Properties predicted by machine learning for known or invented materials.

1. Li2Cd29Sn2S32 [P-4m2]: ML-r2SCAN estimated VBM–CBM gap 0.52 eV
2. amorphous Ge11Sb6Se83: ML-r2SCAN (remark: a learned potential made the glass) total dielectric constant (electronic + ionic) 9.8
3. Zr₆Ti₁₂Cd₂SnAu₃ [Fmm2]: ML-r2SCAN estimated VBM–CBM gap 0.00 eV
4. ZrN(100)/single-layer PdS₂ junction: ML-r2SCAN+rVV10 energy per unit area to separate the interface into unrelaxed slabs 2.77 J/m²
5. interface of Ba₀.₅Sr₀.₅Zr₀.₂₅Ti₀.₇₅O₃ with KSb₀.₅Ta₀.₅O₃ on AgTaO₃(001): an ML model of a dielectric-dependent hybrid+SOC (remark: this method failed a lab check) valence-band offset (Ba₀.₅Sr₀.₅Zr₀.₂₅Ti₀.₇₅O₃ minus KTa₀.₅Sb₀.₅O₃) 0.70 eV
6. GaTeI [P2₁/c], antimony replacing tellurium (Sb_Te): an ML model of the study of a defect (r2SCAN+rVV10, against HSE06's band edges, with one trapped carrier's self-interaction removed) (remark: further charges may be stable) formation energy of the defect with the Fermi level at mid-gap, under growth conditions that favour it 0.60 eV
7. Ca₂CrBi₄ [P4̄m2]: ML-r2SCAN shear modulus G 16.9 GPa
8. Ca₃AlN₃ [Imm2], at 300 K: ML-r2SCAN isotope-pure lattice thermal conductivity (LTC) 6.0 W m⁻¹ K⁻¹
9. KBa₃O₂ [P2₁/m]: ML-r2SCAN shear modulus G 4.72 GPa
10. interface of Ga₀.₄₃₇₅In₀.₅₆₂₅As with AlSb₀.₇₅As₀.₂₅ on GaAs₀.₅₆₂₅Sb₀.₄₃₇₅(110): ML-HSE06+SOC (remark: this method failed a lab check) valence-band offset (In₀.₅₆₂₅Ga₀.₄₃₇₅As minus AlAs₀.₂₅Sb₀.₇₅) -0.28 eV
11. Mg₂ZnTe₃ [Cc]: ML-r2SCAN mh* 0.81 m₀
12. ordered CuSn₀.₅Si₀.₅S₂ [I4̄2m]: ML-r2SCAN (remark: without LO-TO splitting) highest optical phonon frequency at Γ 493 cm-1
13. Li₆Zn₄SbAsSe₆S₆ [Fdd2]: ML-r2SCAN, averaged at 300 K, over all directions direction-averaged hole mass 1.26 m₀
14. HfZnSi₂ [Pmm2]: ML-PBEsol bulk modulus B0 128 GPa
15. Ni with Os in solid solution (500 K): ML-r2SCAN Gibbs energy of GB segregation -0.16 eV
16. cubic SrTiO₃(100) covered by monoclinic Lu₂WO₆(100): ML-r2SCAN+rVV10 with HSE06 band edges valence-band offset (Lu₂WO₆ minus SrTiO₃) -0.93 eV